Ir6 O20 Ru2 Zn1 in P321, trigonal by ML-r2SCAN => ε″(633 nm) 5
CoSnTeO6 in P-31c by ML-r2SCAN+U => logarithmic derivative of the magnetic moment with respect to volume 0.0
Sc2 Zn1 in Pnma, orthorhombic by ML-r2SCAN => ρλ 61 ×10⁻¹⁶ Ω m²
Cu1 Y1 Zn3 in C2/m, monoclinic by ML-r2SCAN => interband contribution to ε_2 at 2 eV 13